Surrogate-model predictions

{"formula": "R-3 CaPtF6(01-12) on Pnma LaFeO3(100)", "xc": "surrogate r2SCAN+rVV10", "ideal work of separation [J m⁻²]": 1.24}
{"formula": "Ba₂ZnO₃(001) with a TaB₂(10-11) overlayer", "xc": "surrogate r2SCAN+rVV10", "remark": "this method failed a lab check: work of separation", "ideal work of separation [J m⁻²]": 1.2}
{"formula": "P63/mmc ScTe(10-10) on Pnma MoGe2(100)", "xc": "surrogate r2SCAN+rVV10", "ideal work of separation [J m⁻²]": 1.06}
{"formula": "Sm₂O₂Se(01-11) with a TlInSe₂(110) overlayer", "xc": "surrogate r2SCAN+rVV10", "ideal work of separation [J m⁻²]": 0.47}